Machine-learning estimates, not calculations

Crystal	Symmetry	Case	Functional	Remark	Result
3C-SiC	F-43m, cubic	S_{i} migration, +1 charge state	surrogate DFT-HSE06	-	migration barrier 1.94 eV
HfO2	Pca21	W on Hf's site next to interstitial H	ML-predicted DFT-HSE06	shallow levels aren't counted	triple acceptor level (2-/3-) above E_v 5.18 eV